amorphous Zr48Ti27Hf25 oxide by ML-r2SCAN+rVV10 (remark: a learned potential made the glass) -> density (d) 6.15 g cm⁻³
melt-quenched amorphous Al22.1K12.4P5.8Na4O55.8 by ML-r2SCAN+rVV10 (remark: a learned potential made the glass) -> density (d) 2.49 g cm⁻³
amorphous Se71Ta29 oxynitride with 77% N by ML-r2SCAN+rVV10 (remark: a learned potential made the glass) -> density (d) 5.50 g cm⁻³
melt-quenched amorphous Hf23.5Lu16.1Si3.9O11.3N45.2 by ML-r2SCAN+rVV10 (remark: a learned potential made the glass) -> density (d) 9.66 g cm⁻³
amorphous iron-aluminum-boron (60 at.% Fe, 21 at.% Al and 19 at.% B) by ML-r2SCAN (remark: a learned potential made the glass) -> density (d) 6.17 g cm⁻³
amorphous Zn54Ge22N14Si10 oxide by ML-r2SCAN+rVV10 (remark: a learned potential made the glass) -> density (d) 4.67 g cm⁻³
amorphous In60Zn23Ge17 oxide by ML-r2SCAN+rVV10 (remark: a learned potential made the glass) -> density (d) 6.24 g cm⁻³
melt-quenched amorphous Si33.3Al5.4O34.3N27 by ML-r2SCAN+rVV10 (remark: a learned potential made the glass) -> density (d) 2.76 g cm⁻³
amorphous Bi55Ta45 oxide by ML-r2SCAN+rVV10 (remark: a learned potential made the glass) -> density (d) 8.38 g cm⁻³
melt-quenched amorphous indium-silicon-antimony-tellurium (23 at.% In, 29 at.% Si, 11 at.% Sb and 37 at.% Te) by ML-r2SCAN+rVV10 (remark: a learned potential made the glass) -> density (d) 5.18 g cm⁻³
amorphous Si-Al-W-O-N (cation ratio Si:Al:W = 43:30:27, N/(N+O) = 0.32) by ML-r2SCAN+rVV10 (remark: a learned potential made the glass) -> density (d) 4.51 g cm⁻³
melt-quenched amorphous Ta14.4La11.1Ge7.2O67.2 by ML-r2SCAN+rVV10 (remark: a learned potential made the glass) -> density (d) 6.69 g cm⁻³